# Machine-learning estimates for materials that may not exist (not simulated directly)

formula, space group, system, method, remark, result
monoclinic Al5YSe8, Cm, -, ML-r2SCAN shifted to the HSE06 gap, -, refractive index n (λ → ∞) 2.44
trigonal RbCsSiTe2S, P3, -, ML-r2SCAN+rVV10 shifted to the HSE06 gap, -, optical absorption edge at 1 μm⁻¹ (direct transitions only) 3.02 eV
tetragonal GaAg2BSe4, I-4, T/K = 300, ML-r2SCAN meta-GGA, -, lattice thermal conductivity along the c axis 0.57 W/(m K)
amorphous Zn0.57In0.3Ga0.13Ox, -, -, ML-r2SCAN+rVV10, a learned potential made the glass, average cation coordination 4.62